## ScTc2La6 [P6/mmm]
ML-DFT (PBEsol) results
bulk resistivity at room temperature: 156 uOhm cm